| compound | space group | case | method | remark | result |
|---|---|---|---|---|---|
| cesium tin oxide Cs8SnO6 | P63cm, no. 185 | - | ML-r2SCAN | - | formation energy -1.41 eV per atom |
| AgTaO3/Ba0.5Sr0.5TiO3 heterostructure on a (001) BiScO3 substrate | - | - | an ML model of a dielectric-dependent hybrid + SOC | this method failed a lab check | electron barrier from the first layer into the second -0.29 eV |
| UWO6 | P4 | - | ML-r2SCAN | - | mean linear thermal expansion at 300 K 8.6 ppm/K |
| Al10SbMo4Pd4Rh | R-3m, no. 166 | - | ML-r2SCAN | - | bulk modulus 166 GPa |
| 1L h-BN on a NiTe2 electrode | - | - | ML-r2SCAN+rVV10 with HSE06 band edges | this method failed a lab check | electron barrier 3.41 eV |
| 1L Bi2Te3 on a Bi(0001) electrode | - | - | ML-r2SCAN+rVV10 with HSE06 band edges | this method failed a lab check | electron barrier -0.73 eV |
| CaMgAu2 | R-3m | - | ML-r2SCAN | - | shear modulus 24.5 GPa |
| amorphous Si40Ni29Ti17Al14 oxide | - | - | ML-r2SCAN | a learned potential made the glass | static dielectric constant 8.1 |
| strontium fluoride (SrF2) | Fm-3m, no. 225 | at T = 300 K | ML-r2SCAN | - | isotopically pure lattice thermal conductivity 10.1 W/(m K) |
| MgBe25Te26 | P3 | Be migration by the vacancy mechanism, charge: 1, path: the easiest | ML-HSE06 on a learned potential's paths | - | migration barrier 1.58 eV |
| LaPt2Zn4 | P42/mnm | (100) surface | ML-r2SCAN | - | surface energy 1.20 J/m² |
| TaMgON glass (27.2 at.% Ta, 5.2 at.% Mg, 56.1 at.% O and 11.5 at.% N) | - | - | ML-r2SCAN | a learned potential made the glass | static dielectric constant 20.4 |